Machine-learning estimates, not calculations

a film of cubic Mo(100) on trigonal MgI2(01-11) was studied in ML-predicted r2SCAN+rVV10 (remark: this method failed a lab check: work of separation), where its work per unit area to separate the interface into two free surfaces equals 1.2 J/m².

Fm-3m KCl(100) on P42/mnm MgF2(100) was studied in ML-predicted r2SCAN+rVV10, where its work per unit area to separate the interface into two free surfaces equals 0.27 J/m².

Pm-3m TmIn3(100) on Pnma BaI2(001) was studied in ML-predicted r2SCAN+rVV10 (remark: this method failed a lab check: work of separation), where its work per unit area to separate the interface into two free surfaces equals 0.62 J/m².

Within ML-predicted r2SCAN+rVV10, a film of cubic Mo(100) on hexagonal NiSb(10-10) is found to have a work per unit area to separate the interface into two free surfaces of 3.12 J/m².

a film of cubic YIr2(110) on rhombohedral NaHF2(11-20) was studied in ML-predicted r2SCAN+rVV10 (remark: this method failed a lab check: work of separation), where its work per unit area to separate the interface into two free surfaces equals 1.11 J/m².

Within ML-predicted r2SCAN+rVV10, a film of cubic SrTl(110) on cubic SmRh(110) is found to have a work per unit area to separate the interface into two free surfaces of 1.67 J/m².

Within ML-predicted r2SCAN+rVV10, a film of cubic Th(110) on tetragonal Mo3B2(201) is found to have a work per unit area to separate the interface into two free surfaces of 3.32 J/m².

Within ML-predicted r2SCAN+rVV10, a film of tetragonal V3B2(110) on tetragonal HfH2(101) is found to have a work per unit area to separate the interface into two free surfaces of 3.63 J/m².

Within ML-predicted r2SCAN+rVV10, I41md TaP(101) on Pm-3m MgAg(110) is found to have a work per unit area to separate the interface into two free surfaces of 2.05 J/m².

Within ML-predicted r2SCAN+rVV10, a film of orthorhombic Nb5B6(010) on cubic Rh2P(110) is found to have a work per unit area to separate the interface into two free surfaces of 4.24 J/m².

a film of cubic Al(110) on rhombohedral LaCuO3(11-20) was studied in ML-predicted r2SCAN+rVV10, where its work per unit area to separate the interface into two free surfaces equals 4.54 J/m².

a film of cubic TiTc(110) on cubic BaF2(111) was studied in ML-predicted r2SCAN+rVV10 (remark: this method failed a lab check: work of separation), where its work per unit area to separate the interface into two free surfaces equals 0.65 J/m².

Within ML-predicted r2SCAN+rVV10, a film of cubic CuAu3(110) on cubic AuZn(111) is found to have a work per unit area to separate the interface into two free surfaces of 2.65 J/m².

Within ML-predicted r2SCAN+rVV10, a film of tetragonal MnF2(100) on hexagonal K3Bi(0001) is found to have a work per unit area to separate the interface into two free surfaces of 0.61 J/m².

Within ML-predicted r2SCAN+rVV10, a film of tetragonal Sr4As2O(001) on orthorhombic Ba3GeO(010) is found to have a work per unit area to separate the interface into two free surfaces of 0.65 J/m².

Within ML-predicted r2SCAN+rVV10, a film of cubic KZnF3(100) on monoclinic Ba2ZnO3(001) is found to have a work per unit area to separate the interface into two free surfaces of 1.46 J/m².

Sr-terminated SrZrO3(010) (orthorhombic perovskite type) covered by Ce(001) was studied in ML-predicted r2SCAN+rVV10 (remark: this method failed a lab check: a work of adhesion's change between two substrates), where its reversible work per unit area to separate the interface into two free surfaces equals 1.22 J/m².

Within ML-predicted r2SCAN+rVV10, a film of hexagonal Nb3Se4(10-10) on tetragonal Ti5Se4(100) is found to have a work per unit area to separate the interface into two free surfaces of 1.62 J/m².

Within ML-predicted r2SCAN+rVV10, a film of orthorhombic La2TiO5(001) on tetragonal Cu2WS4(001) is found to have a work per unit area to separate the interface into two free surfaces of 0.37 J/m².

a film of cubic Nb(111) on tetragonal MgGeP2(110) was studied in ML-predicted r2SCAN+rVV10 (remark: this method failed a lab check: work of separation), where its work per unit area to separate the interface into two free surfaces equals 3.64 J/m².

Within ML-predicted r2SCAN+rVV10, a film of trigonal TiSe2(0001) on cubic Sc3InN(100) is found to have a work per unit area to separate the interface into two free surfaces of 1.81 J/m².

Within ML-predicted r2SCAN+rVV10, R-3m GaGeTe(0001) on P4/mbm RbAlF4(001) is found to have a work per unit area to separate the interface into two free surfaces of 0.12 J/m².

Fm-3m TaC(100) on Pm-3m TiTc(111) was studied in ML-predicted r2SCAN+rVV10, where its work per unit area to separate the interface into two free surfaces equals 3.6 J/m².

Fm-3m Rh(111) on Pm-3m HfIr3(110) was studied in ML-predicted r2SCAN+rVV10, where its work per unit area to separate the interface into two free surfaces equals 5.21 J/m².

Within ML-predicted r2SCAN+rVV10, a film of orthorhombic Bi2MoO6(120) on tetragonal Cu2HgGeS4(103) is found to have a work per unit area to separate the interface into two free surfaces of 0.61 J/m².

Within ML-predicted r2SCAN+rVV10, a film of hexagonal Hf5Si3(10-10) on tetragonal Si3Ge(110) [diamond structure (100)] (remark: this method failed a lab check: work of separation) is found to have a work per unit area to separate the interface into two free surfaces of 3.33 J/m².

Within ML-predicted r2SCAN+rVV10, a film of cubic Ir(110) on cubic NdPt2(100) is found to have a work per unit area to separate the interface into two free surfaces of 4.57 J/m².

Fm-3m CaO(100) on Cmc21 Rb2Se3(010) was studied in ML-predicted r2SCAN+rVV10, where its work per unit area to separate the interface into two free surfaces equals 0.41 J/m².

Within ML-predicted r2SCAN+rVV10, LaAlO3(10−14) (rhombohedral perovskite type) covered by Sr(001) (remark: this method failed a lab check: a work of adhesion's change between two substrates) is found to have a reversible work per unit area to separate the interface into two free surfaces of 0.99 J/m².

Within ML-predicted r2SCAN+rVV10, a film of orthorhombic Ba2ZnSb2(110) on rhombohedral LiCoO2(0001) is found to have a work per unit area to separate the interface into two free surfaces of 1.04 J/m².

Within ML-predicted r2SCAN+rVV10, P-6m2 MoP(10-10) on Fm-3m MgO(100) (remark: this method failed a lab check: work of separation) is found to have a work per unit area to separate the interface into two free surfaces of 0.56 J/m².

Within ML-predicted r2SCAN+rVV10, a film of cubic TmAu(110) on cubic BaSnO3(100) (remark: this method failed a lab check: work of separation) is found to have a work per unit area to separate the interface into two free surfaces of 2.92 J/m².